Values estimated by a neural network for known or invented materials (not first-principles results):

ML-r²SCAN with HSE06 band edges gives the sulfur self-interstitial (S_i) in Au2S3 (Pbcn, #60) (remark: further charges may be stable) a transition level ε(0/+) measured from the VBM of 0.45 eV. ML-r²SCAN with HSE06 band edges predicts that an oxygen antisite on the sulfur site (O_S) in Ti2Al2O5S2 (I4/mmm, #139) (remark: further charges may be stable) has a transition level ε(0/+) measured from the VBM of 0.08 eV. ML-r²SCAN with HSE06 band edges predicts that a substitutional thulium impurity at the calcium site (Tm_Ca) in gittinsite (ZrCaSi2O7) (remark: further charges may be stable; 4f levels left out) has a transition level ε(0/+) measured from the VBM of 5.30 eV. ML-DFT-HSE06 gives O on F's site in Pd2HfF8 (C2/m) (remark: further charges may be stable) a transition level ε(0/+) measured from the VBM of 0.44 eV. ML-DFT-HSE06 predicts that a substitutional bromine impurity at the oxygen site (Br_O) in ordered Hf0.75Zr0.25O2 (P1, #1) (remark: further charges may be stable) has a transition level ε(0/+) measured from the VBM of 5.04 eV. ML-r²SCAN with HSE06 band edges gives a substitutional ruthenium impurity at the lithium site (Ru_Li) in cation-ordered rock-salt NbLi3O4 (remark: further charges may be stable) a transition level ε(0/+) measured from the VBM of 3.87 eV. ML-r²SCAN+rVV10 with HSE06 band edges predicts that the potassium self-interstitial (K_i) in KRbSe (Pnma, #62) (remark: further charges may be stable) has a transition level ε(0/+) measured from the VBM of 2.99 eV. ML-r²SCAN with HSE06 band edges predicts that a silicon-site vacancy (V_Si) in Ga4SrRa3Si4H4 (P-1, #2) (remark: further charges may be stable) has a transition level ε(0/+) measured from the VBM of 0.37 eV.